At the ML-r2SCAN+rVV10 with HSE06 band edges level, a fcc Pt(100) contact to γ-Li$_3$PO$_4$(100) (remark: this method failed a lab check) shows a φ$_{Bn}$ of 4.45 eV.
According to ML-r2SCAN+rVV10 with HSE06 band edges, a fluorite-type PtIn$_2$(110) contact to orthorhombic GaO$_2$H(100) (remark: this method failed a lab check) has a φ$_{Bn}$ of 0.93 eV.
At the ML-r2SCAN+rVV10 with HSE06 band edges level, a tetragonal MoO$_2$(001) contact to zinc-blende AlSb(111)B, coincidence cell 3 (remark: this method failed a lab check) shows a φ$_{Bn}$ of 1.27 eV.
According to ML-r2SCAN+rVV10 with HSE06 band edges, Pm-3m SrMg(111) on Fd-3m C(111), fit 2 (remark: this method failed a lab check) has a φ$_{Bn}$ of 4.04 eV.
At the ML-r2SCAN+rVV10 with HSE06 band edges level, a cubic ScAl$_3$(111) contact to rhombohedral La$_4$Ti$_3$O$_{12}$(0001) (remark: this method failed a lab check) shows a φ$_{Bn}$ of 0.44 eV.
At the ML-r2SCAN+rVV10 with HSE06 band edges level, a B2 PrMg(100) contact to orthorhombic Bi$_2$GeO$_5$(100) (remark: this method failed a lab check; 4f levels left out) shows a φ$_{Bn}$ of 0.77 eV.
At the ML-r2SCAN+rVV10 with HSE06 band edges level, a monoclinic TaS$_3$(10-2) contact to orthorhombic CaH$_2$(100) (remark: this method failed a lab check) shows a φ$_{Bn}$ of 2.64 eV.
At the ML-r2SCAN+rVV10 with HSE06 band edges level, Pm-3m ZrRh3(111) on Fm-3m ZrO2(111) (remark: this method failed a lab check) shows a φ$_{Bn}$ of 1.53 eV.
At the ML-r2SCAN+rVV10 with HSE06 band edges level, a cubic Cu$_3$Au(111) contact to tetragonal Pr$_2$O$_2$Te(103) (remark: this method failed a lab check; 4f levels left out) shows a φ$_{Bn}$ of 1.17 eV.
At the ML-r2SCAN+rVV10 with HSE06 band edges level, a cubic ScSe(100) contact to tetragonal SnO$_2$(101) (remark: this method failed a lab check) shows a φ$_{Bn}$ of -0.37 eV.
At the ML-r2SCAN+rVV10 with HSE06 band edges level, a tetragonal YSi$_2$(001) contact to cubic BaS(100) (remark: this method failed a lab check) shows a φ$_{Bn}$ of 0.93 eV.
At the ML-r2SCAN+rVV10 with HSE06 band edges level, a C49 ZrSi$_2$(010) contact to β-In$_2$S$_3$(001) (remark: this method failed a lab check) shows a φ$_{Bn}$ of -0.10 eV.
At the ML-r2SCAN+rVV10 with HSE06 band edges level, a hexagonal Zn(0001) contact to monoclinic Y$_2$GeO$_5$(20-1) (remark: this method failed a lab check) shows a φ$_{Bn}$ of 1.75 eV.
At the ML-r2SCAN+rVV10 with HSE06 band edges level, a bcc Li(100) contact to fluorite-type UN$_2$(110) (remark: this method failed a lab check) shows a φ$_{Bn}$ of 0.37 eV.
According to ML-r2SCAN+rVV10 with HSE06 band edges, a hexagonal Ru(0001) contact to cubic Dy$_2$O$_3$(110) (remark: this method failed a lab check; 4f levels left out) has a φ$_{Bn}$ of 2.14 eV.
At the ML-r2SCAN+rVV10 with HSE06 band edges level, P63/mmc NiSb(0001) on R-3m RbLuO2(0001) (remark: this method failed a lab check) shows a φ$_{Bn}$ of 4.43 eV.
According to ML-r2SCAN+rVV10 with HSE06 band edges, a trigonal Ag$_2$F(10-10) contact to hexagonal ZnO(11-20) (remark: this method failed a lab check) has a φ$_{Bn}$ of 0.70 eV.
At the ML-r2SCAN+rVV10 with HSE06 band edges level, a pyrite CoS$_2$(100) contact to tetragonal ZrO$_2$(001) (remark: this method failed a lab check) shows a φ$_{Bn}$ of 1.84 eV.
According to ML-r2SCAN+rVV10 with HSE06 band edges, Pm-3m NiAl(111) on P212121 ZnO2H2(001) (remark: this method failed a lab check) has a φ$_{Bn}$ of 1.03 eV.
According to ML-r2SCAN+rVV10 with HSE06 band edges, a bcc V(110) contact to cubic BaSnO$_3$(110), coincidence cell 3 (remark: this method failed a lab check) has a φ$_{Bn}$ of -0.76 eV.
According to ML-r2SCAN+rVV10 with HSE06 band edges, tetragonal SrNb4O6(001) deposited on orthorhombic Ag2BaSnSe4(010) (remark: this method failed a lab check) has a φ$_{Bn}$ of 0.18 eV.
At the ML-r2SCAN+rVV10 with HSE06 band edges level, a bcc W(100) contact to cubic GeTe(100) (remark: this method failed a lab check) shows a φ$_{Bn}$ of 0.35 eV.
According to ML-r2SCAN+rVV10 with HSE06 band edges, a CsCl-type TbZn(110) contact to rhombohedral Sb$_2$TeSe$_2$(0001) (remark: this method failed a lab check; 4f levels left out) has a φ$_{Bn}$ of -0.15 eV.
According to ML-r2SCAN+rVV10 with HSE06 band edges, Pm-3n V3Sn(111) on P21/m P2O5(001) (remark: this method failed a lab check) has a φ$_{Bn}$ of 1.71 eV.
At the ML-r2SCAN+rVV10 with HSE06 band edges level, a tetragonal InBi(001) contact to tetragonal Sr$_4$P$_2$O(001), coincidence cell 2 (remark: this method failed a lab check) shows a φ$_{Bn}$ of 1.14 eV.
According to ML-r2SCAN+rVV10 with HSE06 band edges, P6/mmm AlB2(10-12) on Pnna GeAsSe(001) (remark: this method failed a lab check) has a φ$_{Bn}$ of 1.03 eV.
According to ML-r2SCAN+rVV10 with HSE06 band edges, P63/mmc C(0001) on Pnnm FeP2(101) (remark: this method failed a lab check) has a φ$_{Bn}$ of 0.70 eV.
According to ML-r2SCAN+rVV10 with HSE06 band edges, a L12 Ni$_3$Si(100) contact to TiO$_2$(100) [P4$_2$/mnm] (remark: this method failed a lab check) has a φ$_{Bn}$ of 0.53 eV.
According to ML-r2SCAN+rVV10 with HSE06 band edges, a L12 NbRh$_3$(100) contact to cubic BaF$_2$(111) (remark: this method failed a lab check) has a φ$_{Bn}$ of 2.39 eV.
At the ML-r2SCAN+rVV10 with HSE06 band edges level, a monoclinic NbTe$_2$(20-1) contact to wolframite InNbO$_4$(110) (remark: this method failed a lab check) shows a φ$_{Bn}$ of 2.13 eV.
At the ML-r2SCAN+rVV10 with HSE06 band edges level, a cubic LaSb(100) contact to tetragonal PbClF(001) (remark: this method failed a lab check) shows a φ$_{Bn}$ of 0.42 eV.
At the ML-r2SCAN+rVV10 with HSE06 band edges level, Fm-3m GdSb(100) on P42/nmc HfO2(001) (remark: this method failed a lab check; 4f levels left out) shows a φ$_{Bn}$ of 1.41 eV.